| crystal | space group | system | functional | remark | result |
|---|---|---|---|---|---|
| rhombohedral Ba₅Ca₁₀Co₁₅H₃O₃₉ | R3̄, no. 148 | - | ML-r2SCAN+U | - | estimated logarithmic volume derivative of the minimum direct bandgap 0.36 eV |
| Mg5Be7As8 | P-42m | - | ML-r2SCAN+rVV10 | - | in-plane (ab) electron effective mass 0.30 m₀ |
| cubic La₄Cu₃MnO₁₂ | Im3̄m, no. 229 | - | ML-r2SCAN+U | - | estimated fundamental gap including spin–orbit effects 0.00 eV |
| tetragonal NiF₂ | P4₂/mnm, no. 136 | - | ML-r2SCAN shifted to the HSE06 gap | - | 589 nm refractive index 1.57 |
| NaTbS2 | R-3m | Tb on S's site | ML-DD-RSH-CAM | further charges may be stable; 4f levels left out | (-1/0) level's depth below the conduction band minimum 0.31 eV |
| tetragonal LuZr₆Ti₂Re₂Au₈ | P4mm, no. 99 | - | ML-r²SCAN | - | luminous transmittance of a 10 nm thick film 20.9 % |
| trigonal Sc₃CoIr₂ | P3̄m1, no. 164 | - | ML-r²SCAN | - | minimum unscreened plasma energy over polarizations 3.33 eV |
| monoclinic Ti₃TaC | C2/m, no. 12 | - | ML-r²SCAN | - | unscreened Drude plasma energy 2.63 eV |
| orthorhombic SrCuTe₂ | Cmcm, no. 63 | - | ML-r2SCAN+rVV10 | - | interband part of Im ε(ω) at a photon energy of 0.75 eV 8.8 |
| rhombohedral C₂H₁₀O₃Al | R3̄c, no. 167 | - | ML-r2SCAN+rVV10 shifted to the HSE06 gap | - | optical absorption edge at 1 μm⁻¹ (direct transitions only) 7.61 eV |
| monoclinic CaCo₃Si₂ | C2/m, no. 12 | - | ML-r²SCAN | - | largest principal plasma frequency 3.25 eV |
| tetragonal Ca₃La₂Y₃Au₂ | P4/mmm, no. 123 | - | ML-r²SCAN | - | cell volume per atom 33.2 A^3/atom |
| Sc3Ir2TiAl3 | P-62m | - | ML-r²SCAN | - | minimum unscreened plasma energy over polarizations 2.26 eV |
| tetragonal RbGdSi₃AuS₇ | I4̄, no. 82 | - | ML-r2SCAN shifted to the HSE06 gap | - | refractive index n in the crystallographic c direction at λ = 589 nm 2.35 |
| orthorhombic LaGa₂Al₃ | Cmcm, no. 63 | - | ML-r²SCAN | - | lowest plasmon excitation energy 13.7 eV |
| rhombohedral NdAg₃Te₃ | R3̄, no. 148 | - | ML-r2SCAN+rVV10 and r2SCAN | - | electron Fröhlich parameter α_e 0.68 |
| rhombohedral ZrAu₄Mg₃ | R3̄m, no. 166 | - | ML-r²SCAN | - | transverse elastic wave velocity v_t 1.74 km/s |
| Hf2Rh9Ga | P4/mmm | - | ML-r²SCAN | - | minimum unscreened plasma frequency 3.94 eV |
| Ta₃N₅(110)–Pd(001) interface | - | - | ML-r2SCAN+rVV10 | this method failed a lab check | angle of contact 90 deg |
| rhombohedral SrEu₃Ni₈P₈ | R3m, no. 160 | - | ML-r²SCAN | - | lattice vibrational free energy at 298 K -7 meV/atom |
| monoclinic ScTiTlC | C2, no. 5 | - | ML-r²SCAN | - | ZPVE 51.1 meV/atom |
| WMoC | P31m | - | ML-r²SCAN | - | electronic density of states at the Fermi level N(E_F) 0.448 per eV per atom |
| orthorhombic Cu₂MnO₄ | Fddd, no. 70 | - | ML-r2SCAN+U | - | interband part of Im ε(ω) at a photon energy of 0.5 eV 10.5 |
| orthorhombic MgGeTe | Pbca, no. 61 | substitutional Sb impurity at the Te site (Sb_Te), in the growth that favours it most | ML-r2SCAN with HSE06 band edges | further charges may be stable | defect formation energy ΔH_D,q (q = 0, E_F = E_V) 1.12 eV |
| tetragonal Tl₂SCl₄ | I4₁/a, no. 88 | - | ML-r2SCAN+rVV10 | - | in-plane (ab) electron effective mass 1.18 m₀ |
| monoclinic InTaO₄(010) deposited on tetragonal Bi₂OS₂(001) | - | - | ML-r2SCAN+rVV10 with HSE06 band edges | - | conduction band offset E_c(InTaO₄) − E_c(Bi₂OS₂) 2.19 eV |
| tetragonal Sc₄SnAg₅ | P4/mmm, no. 123 | - | ML-r²SCAN | - | LSPR quality factor −ε′/ε″ (λ = 633 nm) 0.19 |
| tetragonal La₂Zr₂O₅Se₂ | I4/mmm, no. 139 | - | ML-r²SCAN | - | infrared intensity I_IR of the strongest IR-active phonon 4358 km/mol |
| monoclinic BaAu₄In | P2/m, no. 10 | - | ML-r²SCAN | - | stiffness matrix element C13 60 GPa |
| orthorhombic Ba₂Sr₄Ag₃Ge₆As₃ | Fmmm, no. 69 | - | ML-r2SCAN+rVV10 | - | r.m.s. Fermi speed 4.37 ×10⁵ m/s |
| tetragonal Sc₁₂TiCu₃ | P4/mmm, no. 123 | - | ML-r²SCAN | - | product of bulk resistivity and mean free path (ρ_0λ) along the optimal axis 27.2 ×10⁻¹⁶ Ω m² |
| cubic NiSi₆₄ | P4̄3m, no. 215 | - | ML-r²SCAN | - | universal elastic anisotropy index 0.212 |